Ba2BiSbO6(10-14) (R-3)/PbSe(110) (Fm-3m) interface
functional: ML-r²SCAN+rVV10
remark: this method failed a lab check
work of separation W_sep: 0.73 J m⁻²

TiSe(10-10) (P63/mmc)/Cd(0001) (P63/mmc) interface
functional: ML-r²SCAN+rVV10
remark: this method failed a lab check
work of separation W_sep: 0.70 J m⁻²

Pm-3n W(100) on Cmc21 SrBi2Ta2O9(100)
functional: ML-r²SCAN+rVV10
remark: this method failed a lab check
work of separation W_sep: 3.70 J m⁻²

CuRhO2(10-14) (R-3m)/ZnS(110) (F-43m) interface
functional: ML-r²SCAN+rVV10
remark: this method failed a lab check
work of separation W_sep: 1.27 J m⁻²

TaB2(10-11) (P6/mmm)/RbPrSe2(0001) (R-3m) interface
functional: ML-r²SCAN+rVV10
remark: this method failed a lab check
work of separation W_sep: 0.31 J m⁻²

Ibam SiS2(010) on P42/mbc SeO2(100)
functional: ML-r²SCAN+rVV10
remark: this method failed a lab check
work of separation W_sep: 0.12 J m⁻²

YPd3(110) (Pm-3m)/NaCl(100) (Fm-3m) interface
functional: ML-r²SCAN+rVV10
remark: this method failed a lab check
work of separation W_sep: 0.75 J m⁻²

Sr3Sn2O7(100) (Cmcm)/Te(10-10) (P3121) interface
functional: ML-r²SCAN+rVV10
remark: this method failed a lab check
work of separation W_sep: 0.39 J m⁻²

Fm-3m NaBr(100) on I41/amd TiO2(112)
functional: ML-r²SCAN+rVV10
remark: this method failed a lab check
work of separation W_sep: 0.35 J m⁻²

P42/mnm IrO2(100) on P43212 ZnP2(001)
functional: ML-r²SCAN+rVV10
remark: this method failed a lab check
work of separation W_sep: 1.88 J m⁻²

La2O3(0001) (P-3m1)/Yb3Si5(10-10) (P-62m) interface
functional: ML-r²SCAN+rVV10
remark: this method failed a lab check
work of separation W_sep: 1.24 J m⁻²

ScNi2(111) (Fd-3m)/Sr2PdO3(001) (Immm) interface
functional: ML-r²SCAN+rVV10
remark: this method failed a lab check
work of separation W_sep: 2.32 J m⁻²

Fd-3m La2Zr2O7(110) on F-43m AlSb(110)
functional: ML-r²SCAN+rVV10
remark: this method failed a lab check
work of separation W_sep: 0.75 J m⁻²

TiO2(112) (I41/amd)/BaTe(100) (Fm-3m) interface
functional: ML-r²SCAN+rVV10
remark: this method failed a lab check
work of separation W_sep: 0.52 J m⁻²

Pnma IrSi(011) on Fm-3m Cu(111), fit 2
functional: ML-r²SCAN+rVV10
remark: this method failed a lab check
work of separation W_sep: 2.99 J m⁻²

BN(0001) (P63/mmc)/La2O3(110) (Ia-3) interface
functional: ML-r²SCAN+rVV10
remark: this method failed a lab check
work of separation W_sep: 0.38 J m⁻²

Bi(0001) (R-3m)/NbO2(100) (I41/a) interface
functional: ML-r²SCAN+rVV10
remark: this method failed a lab check
work of separation W_sep: 0.41 J m⁻²

P42/mnm ZnF2(110) on P4/nmm LaOBr(001)
functional: ML-r²SCAN+rVV10
remark: this method failed a lab check
work of separation W_sep: 0.30 J m⁻²

Ir2P(100) (Fm-3m)/LaBi(100) (Fm-3m) interface
functional: ML-r²SCAN+rVV10
remark: this method failed a lab check
work of separation W_sep: 2.95 J m⁻²

Co2MnAl(111) (Fm-3m)/LaAlO3(110) (Pm-3m) interface
functional: ML-r²SCAN+rVV10
remark: this method failed a lab check
work of separation W_sep: 1.88 J m⁻²

NbB(001) (Cmcm)/LaSe(100) (Fm-3m) interface
functional: ML-r²SCAN+rVV10
remark: this method failed a lab check
work of separation W_sep: 1.96 J m⁻²

I41/amd YSi2(103) on I-42d AgAlTe2(101), fit 2
functional: ML-r²SCAN+rVV10
remark: this method failed a lab check
work of separation W_sep: 0.71 J m⁻²

In(101) (I4/mmm)/Rb2Te(111) (Fm-3m) interface
functional: ML-r²SCAN+rVV10
remark: this method failed a lab check
work of separation W_sep: 0.35 J m⁻²

Im-3m W(110) on I4/mmm La2O2Te(103)
functional: ML-r²SCAN+rVV10
remark: this method failed a lab check
work of separation W_sep: 1.68 J m⁻²

LuIr2(110) (Fd-3m)/HoMg(100) (Pm-3m) interface
functional: ML-r²SCAN+rVV10
remark: this method failed a lab check
work of separation W_sep: 4.53 J m⁻²

Mg2Si(111) (Fm-3m)/FeBO3(0001) (R-3c) interface
functional: ML-r²SCAN+rVV10
remark: this method failed a lab check
work of separation W_sep: 1.64 J m⁻²

Ga3PO7(11-20) (R3m)/Bi2Ir2O7(111) (Fd-3m) interface
functional: ML-r²SCAN+rVV10
remark: this method failed a lab check
work of separation W_sep: 2.01 J m⁻²

P-62m SrAs(10-10) on I-4 ZnAl2Se4(100)
functional: ML-r²SCAN+rVV10
remark: this method failed a lab check
work of separation W_sep: 1.01 J m⁻²

Ga2O3(100) (C2/m)/FeSe2(010) (Pnnm) interface
functional: ML-r²SCAN+rVV10
remark: this method failed a lab check
work of separation W_sep: 0.43 J m⁻²

Cmcm ZrTe5(010) on P63mc InN(11-20)
functional: ML-r²SCAN+rVV10
remark: this method failed a lab check
work of separation W_sep: 0.52 J m⁻²

NdB6(111) (Pm-3m)/ZrO2(100) (Pca21) interface
functional: ML-r²SCAN+rVV10
remark: this method failed a lab check
work of separation W_sep: 1.33 J m⁻²

Pm-3n Nb3Pt(110) on Pm-3m LiAu(100)
functional: ML-r²SCAN+rVV10
remark: this method failed a lab check
work of separation W_sep: 3.43 J m⁻²